# Neural-network predictions for real and hypothetical materials

ML-r²SCAN+rVV10 run on CaYBiS₄ (P2/m) (remark: without LO-TO splitting) finished: ω_max(Γ) = 301 cm-1
ML-r²SCAN+rVV10 run on Fd-3m YIr2(110) on I4/mmm Pa(110) (remark: this method failed a lab check) finished: W_sep = 4.82 J/m2